To the reader: each result here is what a machine-learned model estimates the named functional would give, not a calculation or measurement. Some random noise has been added.

For the chromium–scandium complex (Cr_i–Sc_i) in zinc-blende Si0.5Ge0.5 (atomically ordered alloy), we find the ML-HSE06 binding energy (positive if they attract) (between neutral defects) to be 1.0 eV.
According to ML-HSE06, the E_bind for neutral defects (positive if bound) for B incorporated on the Ge sublattice neighboring Pt incorporated on the Ge sublattice (B_Ge–Pt_Ge) in zinc blende Si0.5Ge0.5 (ordered mixed crystal) equals 0.6 eV.
In this work, the neutral-interstitial binding energy for a single B interstitial attached to a dopant-vacancy complex of composition AlV in Si (silicon) at the ML-HSE06 level is about 5.8 eV.
Modelling a single S interstitial bound to a single C3V defect in diamond cubic Si (Fd-3m) with ML-HSE06, one finds that the trap binding energy (last interstitial only, all species neutral, positive if trapped) is about 3.9 eV.
Turning to the beryllium-tungsten pair (Be_Ge–W_i) in zinc blende Si0.5Ge0.5 (F-43m, No. 216, compositionally ordered alloy), the ML-HSE06 binding energy Eb for neutral pair from neutral constituents (> 0 is attractive) amounts to 1.82 eV.
In the case of the Zr_Si-Pt_i associate in zincblende Si0.5Ge0.5 (ordered alloy), the pairing energy (neutral pair from neutral constituents, positive = bound) from ML-HSE06 is 1.8 eV.
In this work, the binding energy (positive if they attract) (between neutral defects) for a defect pair of substitutional strontium and a niobium interstitial defect in germanium at the ML-HSE06 level is about 2.72 eV.
In ML-HSE06, the binding energy E_b for neutral pair from neutral constituents (energy cost of separating the pair) associated with the Mo_Si–Ta_i complex in silicon is 2.58 eV.
In the ML-HSE06 description of the defect in Si made by adding a single N interstitial to a single GaV defect, the neutral-interstitial binding energy is 4.5 eV.
We report the ML-HSE06 interstitial trapping energy for a vacancy with two As on neighbouring lattice sites in elemental silicon (Si) after capturing one F atom in an interstitial position (remark: all defects neutral) as 2.6 eV.
Going by ML-HSE06, the binding energy (positive if they attract) (between neutral defects) for a Mn interstitial next to a Cl interstitial in α-germanium should be about 0.8 eV.
Estimated interstitial trapping energy (energy before capture minus energy after, neutral charge states throughout) for the Hf_i defect trapped by the N2V complex in silicon (Si) (ML-HSE06): 3.7 eV.
Turning to Co on Ge's site next to Te on Ge's site in diamond-cubic Ge (Fd-3m), the ML-HSE06 binding energy (positive if they attract) (between neutral defects) amounts to 1.9 eV.
